Surrogate-model predictions

{"compound": "4H-SiC", "space_group": "P63mc", "system": "P on Si's site next to interstitial Cu", "method": "ML-predicted HSE06 hybrid DFT", "remark": "shallow levels aren't counted", "trap level Et − Ev (0/+) [eV]": 2.06}
{"compound": "baddeleyite-type HfO2", "system": "Na-for-Hf substitution adjacent to F in an interstitial position", "method": "estimated HSE06 hybrid DFT", "pairing energy for Na_Hf′ + F_i′ -> (Na_Hf-F_i)′′ (isolated defects minus complex) [eV]": 1.63}
{"compound": "α-Al2O3", "space_group": "No. 167", "system": "Fe-for-Al substitution adjacent to C in an interstitial position", "method": "ML-HSE06 hybrid DFT", "pairing energy for Fe_Al′ + C_i′ -> (Fe_Al-C_i)′′ (isolated defects minus complex) [eV]": 0.75}